## SnSi2S4 [P4/nnc]
ML-HSEsol results
static dielectric constant: 17

## CaSn5O11 [Cmcm]
ML-r²SCAN results
static dielectric constant: 12

## Sr2Ge3S8 [P2_1/c]
ML-r²SCAN0 results
static dielectric constant: 9

## C13H12FNO4 [P-1]
ML-r²SCAN and r²SCAN+rVV10 results
static dielectric constant: 4.0

## Sr4Nb2O9 [P321]
ML-r²SCAN and HSE06 results
static dielectric constant: 15

## Ca2LaO2(AsO4) [Cmc2_1]
ML-r²SCAN results
static dielectric constant: 11

## LaInO3 [P6_3cm]
ML-r²SCAN results
static dielectric constant: 14

## Sc3SiB3SO10 [Pnma]
ML-r²SCAN results
static dielectric constant: 11

## BaTm2O4 [Cmcm]
ML-r²SCAN results
static dielectric constant: 19

## Ac2MnFeO6 [Cmmm]
ML-PBEsol+U results
static dielectric constant: 34

## Ac2ScN3 [C2/c]
ML-r²SCANh results
static dielectric constant: 35

## TiNb2O7 [Pa-3]
ML-r²SCAN results
static dielectric constant: 35

## Co4TiSe8 [F-43m]
ML-r²SCAN results
static dielectric constant: 18

## RbAuTe [Cmcm]
ML-r²SCAN and r²SCAN+rVV10 results
static dielectric constant: 8

## SrAlH5 [Pna21]
ML-r²SCAN results
static dielectric constant: 13

## La4N2Se3 [C2/c]
ML-r²SCAN and r²SCAN+rVV10 results
static dielectric constant: 20

## Co2Pd14Pb7F47 [R32]
ML-r²SCAN+U+rVV10 and HSE06 results
static dielectric constant: 10

## CaZnOTe [P63mc]
ML-r²SCAN and r²SCAN+rVV10 results
static dielectric constant: 12

## MgNb2O4 [Pbcm]
ML-r²SCANh results
static dielectric constant: 12

## OsGa2 [Fddd]
ML-r²SCAN results
static dielectric constant: 58

## CeZn2Hf2O7·H2O [Aea2]
ML-r²SCAN results
static dielectric constant: 21

## Ag2BeSiTe4 [I-42m]
ML-r²SCAN and r²SCAN+rVV10 results
static dielectric constant: 11

## MgTe2 [Pa-3]
ML-r²SCAN results
static dielectric constant: 13

## Bi7Nb3O18 [P1]
ML-HSE results
static dielectric constant: 66